Properties predicted by machine learning for real and hypothetical materials.

Ni(100)/1L-BiOI contact; ML-r2SCAN+rVV10; unrelaxed work of separation W<sub>sep</sub> 0.9 J/m^2
HfN(100)/1L-BiOI contact; ML-r2SCAN+rVV10; unrelaxed work of separation W<sub>sep</sub> 1.0 J/m^2
RhTe<sub>2</sub>/1L-HfSe<sub>2</sub> contact; ML-r2SCAN+rVV10; unrelaxed work of separation W<sub>sep</sub> 0.3 J/m^2
CuZn(110)/1L-GaTe contact; ML-r2SCAN+rVV10; unrelaxed work of separation W<sub>sep</sub> 0.4 J/m^2
PdBi<sub>2</sub>/1L-PtSe<sub>2</sub> contact; ML-r2SCAN+rVV10; unrelaxed work of separation W<sub>sep</sub> 0.4 J/m^2
TaS<sub>2</sub>/1L-TiS<sub>3</sub> contact; ML-r2SCAN+rVV10; unrelaxed work of separation W<sub>sep</sub> 0.3 J/m^2
monolayer Bi2Se3 on Sb(0001); ML-r2SCAN+rVV10; unrelaxed work of separation W<sub>sep</sub> 0.3 J/m^2
NbN(100)/1L-PdSe<sub>2</sub> contact; ML-r2SCAN+rVV10; unrelaxed work of separation W<sub>sep</sub> 2.6 J/m^2
NiAl(110)/1L-GeS contact; ML-r2SCAN+rVV10; unrelaxed work of separation W<sub>sep</sub> 1.3 J/m^2
VN(100)/1L-MoSe<sub>2</sub> contact; ML-r2SCAN+rVV10; unrelaxed work of separation W<sub>sep</sub> 0.6 J/m^2
Nb<sub>2</sub>CS<sub>2</sub>/1L-ZrSe<sub>3</sub> contact; ML-r2SCAN+rVV10; unrelaxed work of separation W<sub>sep</sub> 0.3 J/m^2
Tl(10-10)/1L-BiOBr contact; ML-r2SCAN+rVV10; unrelaxed work of separation W<sub>sep</sub> 0.3 J/m^2
Y(10-10)/1L-MoSe<sub>2</sub> contact; ML-r2SCAN+rVV10; unrelaxed work of separation W<sub>sep</sub> 2.2 J/m^2
TaS<sub>2</sub>/1L-phosphorene contact; ML-r2SCAN+rVV10; unrelaxed work of separation W<sub>sep</sub> 0.3 J/m^2
monolayer ZrNCl on Pt(110); ML-r2SCAN+rVV10; unrelaxed work of separation W<sub>sep</sub> 0.6 J/m^2
Fe(110)/1L-SnSe contact; ML-r2SCAN+rVV10; unrelaxed work of separation W<sub>sep</sub> 3.1 J/m^2
monolayer PdSe2 on Au(100); ML-r2SCAN+rVV10; unrelaxed work of separation W<sub>sep</sub> 1.0 J/m^2
Ga(010)/1L-arsenene contact; ML-r2SCAN+rVV10; unrelaxed work of separation W<sub>sep</sub> 0.9 J/m^2
monolayer WSSe (S side down) on Sb(0001); ML-r2SCAN+rVV10; unrelaxed work of separation W<sub>sep</sub> 0.2 J/m^2
TiN(100)/1L-WSi<sub>2</sub>N<sub>4</sub> contact; ML-r2SCAN+rVV10; unrelaxed work of separation W<sub>sep</sub> 0.5 J/m^2
monolayer HfSe2 on HfN(100); ML-r2SCAN+rVV10; unrelaxed work of separation W<sub>sep</sub> 1.6 J/m^2
monolayer MoSe2 on Cu(110); ML-r2SCAN+rVV10; unrelaxed work of separation W<sub>sep</sub> 1.0 J/m^2
Cd(10-10)/1L-PtS<sub>2</sub> contact; ML-r2SCAN+rVV10; unrelaxed work of separation W<sub>sep</sub> 0.5 J/m^2
NbS<sub>2</sub>/1L-α-In<sub>2</sub>Se<sub>3</sub> (octahedral In down) contact; ML-r2SCAN+rVV10; unrelaxed work of separation W<sub>sep</sub> 0.3 J/m^2